A fitted model's guesses (not first-principles results):

(131)-oriented FeRh5 surface (#65) by ML-r2SCAN -> ΔE_OH* (r2SCAN) -0.17 eV
(010)-oriented LuAlO3 perovskite surface by an ML model of the study of adsorption in HSE06 (starting from r2SCAN's structures) -> Ead of F using HSE06 0.07 eV
(110)-oriented Ac2CuZn surface (#225) by ML-RPBE -> E_ads(H) from RPBE -0.43 eV
(010)-oriented CdZn2S3 surface (#43) by an ML model of the study of adsorption in HSE06+D4 (starting from r2SCAN's structures) -> HSE06+D4 adsorption energy of hydrogen 1.39 eV
(010)-oriented NbTi surface (#65) by ML-RPBE -> DFT-RPBE OH adsorption energy -1.93 eV
(103)-oriented TaNi3Zn2 surface (#123) by an ML model of the study of adsorption in HSE06+D4 (starting from r2SCAN's structures) -> HSE06+D4 adsorption energy of nitrogen -1.90 eV
(013)-oriented CaRe9Ru50 surface (#6) by ML-r2SCAN -> adsorption energy E_ads of C at the r2SCAN level 0.98 eV
(130)-oriented Ta3GeN surface (#63) by ML-r2SCAN -> ΔE_CO* (r2SCAN) -1.85 eV
(001)-oriented Pt11Ge6 surface (#115) by ML-RPBE -> E_ads(H) from RPBE -0.24 eV
(011)-oriented Sc7Se8 surface (#66) by ML-RPBE -> E_ads(H) from RPBE 0.08 eV
(01-15)-oriented Zr2Ge17 surface (#166) by an ML model of the study of adsorption in HSE06+D4 (starting from r2SCAN's structures) -> adsorption energy E_ads of CO calculated using HSE06 with the D4 dispersion correction -1.06 eV
(001)-oriented Ni2GeS3 surface (#9) by ML-RPBE -> E_ads(H) from RPBE -0.13 eV
(11-21)-oriented Rh3ZnBi2 surface (#191) by ML-RPBE -> E_ads(O) from RPBE 0.85 eV
(110)-oriented KLiAgPS4 surface (#82) by an ML model of the study of adsorption in HSE06+D4 (starting from r2SCAN+rVV10's structures) -> HSE06+D4 adsorption energy of oxygen 1.54 eV
(011)-oriented ThNi2Sn2 surface (#21) by ML-RPBE -> DFT-RPBE OH adsorption energy -1.10 eV
(010)-oriented C26H26O2V10Se14 surface (#2) by an ML model of the study of adsorption in HSE06+D4 (starting from r2SCAN's structures) -> HSE06+D4 adsorption energy of hydrogen -0.02 eV